Machine-learned estimates follow: all values approximate what the named method would give, and none is a calculation or measurement. Some random noise has been added.

Next is a single Sb atom replacing Si at the buried interface of ScSb-covered Si(100) (remark: an idealized interface), where surrogate r²SCAN puts the segregation energy (dopant energy at the best interface site minus that inside the semiconductor) at about -1.81 eV.
For the E_bind (positive = bound) for neutral defects for a pair made of interstitial Mn and interstitial vanadium in diamond cubic silicon, the surrogate HSE06 value is 1.5 eV.
The short answer is that the surrogate HSE06 binding energy (positive if they attract) (between neutral defects) for the Fe<sub>i</sub>-Pd<sub>i</sub> complex in diamond cubic Si (Fd-3m) is about 1.34 eV.
In the surrogate r²SCAN description of a layer of CuAu(101) on a substrate of tetragonal zirconia-structured ZrO2(001) with H at an areal density of 12.4 nm^-2 sandwiched between them (remark: not checked against measurements), the work of separation (relaxed separated slabs minus the joined interface, per unit area, with the impurity on its preferred side) is 0.1 J/m².
The interstitial binding energy (relative to the existing neutral cluster and a distant neutral interstitial, positive if bound) that surrogate HSE06 assigns to the B3V complex in α-germanium with the O_i defect attached is 2.6 eV.
The surrogate r²SCAN number for the dopant segregation energy (positive if the dopant prefers the semiconductor interior to every interface site) of substitutional B on the Si site at the interface that Si(111) forms with ZrGe (remark: an idealized interface) is about -1.12 eV.
Q: What is the surrogate HSE06 association energy (> 0 is attractive) for neutral defects for Pt on Zn's site next to Te on S's site in zinc-blende ZnS (F-43m)? A: 0.79 eV.
For a system consisting of a complex of F at a site normally held by Mo and the Cr adatom at nearest-neighbour separation in 1L-MoTe2, the surrogate HSE06 pair binding energy (energy of the isolated neutral defects minus that of the neutral pair) is 2.68 eV.
For a Co_{i}-Re_{Ge} pair in Ge (germanium), surrogate HSE06 gives the binding energy (positive if they attract) (between neutral defects) as about 1.6 eV.
Estimated work of separation after relaxation for Pt(111) on PbF2(111) with Cl at an areal density of 8.3 nm^-2 trapped beneath the film (remark: not checked against measurements) (surrogate r²SCAN): 0.0 J/m².
According to surrogate HSE06, the binding energy (positive if they attract) (between neutral defects) for a complex of the aluminum interstitial and a nitrogen interstitial in sinoite (disilicon dinitride oxide) equals 4.43 eV.
Based on surrogate HSE06, the association energy for neutral defects (energy cost of separating the pair) for a cobalt–carbon defect pair (Coᵢ–C_S) in 2H-tungsten disulfide is estimated at 2.05 eV.
